Neural-network predictions for known or invented materials (not calculations).

formula	symmetry	theory	result
orthorhombic MnBF4	Pnma, orthorhombic	ML-r2SCAN meta-GGA	hole mass 15 m_0
monoclinic Ag2OF2	C2/m, monoclinic	ML-r2SCAN meta-GGA	hole mass 2.6 m_0
cubic Fr2NaSbBr6	Fm-3m, cubic	ML-r2SCAN+rVV10	hole mass 1.9 m_0
cubic Ba2AlNbS6 (barium aluminum niobium sulfide)	Fm-3m, cubic	ML-r2SCAN meta-GGA	hole mass 0.8 m_0
rhombohedral Li2AcNdS4 (lithium actinium neodymium sulfide)	R-3m, rhombohedral	ML-r2SCAN+rVV10, without spin-orbit coupling, averaged at 300 K, over all directions	direction-averaged hole mass 1.2 m_0
InF3	Cmcm	ML-r2SCAN meta-GGA	hole mass 5 m_0
trigonal Rb2La2OS3	P3m1, trigonal	ML-r2SCAN+rVV10	hole mass 2.4 m_0
monoclinic NaY2HAu2F14	C2/c, monoclinic	ML-r2SCAN meta-GGA	hole mass 23 m_0
tetragonal SnP2CSe8	P4_2/m, tetragonal	ML-r2SCAN meta-GGA	hole mass 1.4 m_0
cubic Y4ScCr3O12 (yttrium scandium chromium oxide)	F-43m, cubic	ML-r2SCAN+U	hole mass 5 m_0
tetragonal Tl5Te5Pd3I4Br3	I4/mcm, tetragonal	ML-r2SCAN+rVV10	hole mass 0.7 m_0
orthorhombic NaBa3SiS3	Pban, orthorhombic	ML-r2SCAN meta-GGA	hole mass 1.8 m_0